All values below are estimates from a machine-learned model of what the named method would give, not calculations or measurements. Some random noise has been added.

System: a film of NiAl(110) on LaAlO3(10-10) with an amount of nitrogen equivalent to 0.21 ML at the interface (remark: this method failed a lab check: a work of adhesion's change between two substrates); functional: ML-predicted r2SCAN+rVV10; interfacial work of separation: 1.4 J/m^2.
The ML-predicted HSE06 hybrid DFT number for the binding energy (positive if they attract) (between neutral defects) of a defect pair of substitutional Cr and substitutional Te (Cr<sub>Ge</sub>–Te<sub>Ge</sub>) in α-Ge is 1.83 eV.
Density functional theory with ML-predicted r2SCAN+rVV10 puts the relaxed adhesion energy (work per area to split the interface, minimized over which surface keeps the impurity) for TiAl(101) deposited over nitrogen at a dose of 3.1e14 cm^-2 on Ti-terminated Ti5Si3(0001) (remark: this method has passed no lab check, and failed one on pairs that react) at about 2.79 J/m^2.
Next is As on N's site next to As on N's site in wurtzite AlN (P63mc), where ML-predicted HSE06 hybrid DFT puts the binding energy of the complex for neutral defects (isolated defects minus complex) at 0.2 eV.
The ML-predicted HSE06 hybrid DFT prediction for the pairing energy (neutral pair from neutral constituents, positive if bound) of As on S's site next to interstitial Au in 2H-WS2 (P63/mmc) is 1.0 eV.
Within ML-predicted HSE06 hybrid DFT, the Eb (neutral defects, positive = bound) for a Na–Ta defect pair (Na_{Si}–Ta_{i}) in zinc-blende Si0.5Ge0.5 (an ordered alloy) comes to about 2.7 eV.
At the ML-predicted r2SCAN meta-GGA level, the interface segregation energy (lowest-energy interface site minus semiconductor bulk site) for a single zinc interstitial at the Si(110) face beneath a layer of NbGe2 (remark: an idealized interface) is -2.4 eV.
The entry for the (N_{i}–Pd_{i}) defect complex in cassiterite (stannic oxide) records the ML-predicted HSE06 hybrid DFT E_bind (neutral defects, energy cost of separating the pair) as 2.97 eV.
The ML-predicted HSE06 hybrid DFT data give the pair binding energy (> 0 is attractive) for neutral pair from neutral constituents for the Pt–F complex (Ptᵢ–F_Te) in CdTe (cadmium(II) telluride) as 0.84 eV.
The predicted total binding energy (neutral cluster relative to all its separate neutral parts, positive if bound) for the MgSiV complex in diamond-cubic Ge (Fd-3m), using ML-predicted HSE06 hybrid DFT, is 1.7 eV.
ML-predicted HSE06 hybrid DFT predicts the neutral-interstitial binding energy for the vanadium interstitial added to a cluster of two P substituted next to a vacancy in diamond-cubic Ge (Fd$\bar{3}$m, #227) to be 3.4 eV.
The ML-predicted HSE06 hybrid DFT number for the binding energy (energy released on pairing) for neutral pair from neutral constituents of the Cu_{Ge}–Ag_{Ge} pair in diamond-cubic Ge is about 0.9 eV.
The short answer is that the ML-predicted HSE06 hybrid DFT binding energy (positive if they attract) (between neutral defects) for antimony on a lattice site complexed with interstitial ruthenium in diamond-cubic germanium is 0.2 eV.
Going by ML-predicted r2SCAN meta-GGA, the relaxed separation energy per unit area for the Cu(001)-on-B-terminated TaB2(0001) interface carrying 1.1e15 titanium atoms per square centimetre (remark: not checked against measurements) should be 4.05 J/m^2.
In this work, the binding energy (positive if they attract) (between neutral defects) for the hafnium–scandium complex (Hf$_{\mathrm{i}}$–Sc$_{\mathrm{Si}}$) in zinc-blende Si$_{0.5}$Ge$_{0.5}$ (F$\bar{4}$3m, no. 216, compositionally ordered alloy) at the ML-predicted HSE06 hybrid DFT level is 1.7 eV.
If you need the dopant segregation energy (positive if the dopant prefers the semiconductor interior to every interface site) for carbon on the Ge sublattice at the interface of Ge(111) with an overlayer of Gd3Si5 (remark: an idealized interface), ML-predicted r2SCAN meta-GGA gives -0.7 eV.
Result for a Cl–Hf defect pair (Cl(Ge)–Hf(i)) in Ge (germanium), ML-predicted HSE06 hybrid DFT level, binding energy Eb (neutral pair from neutral constituents, positive if bound): about 2.7 eV.
